Approximate values from a learned model:

With ML-r2SCAN, we obtain for Ge2Li6O7 [P2_1/c, monoclinic] a cohesive energy of 4.60 eV/atom.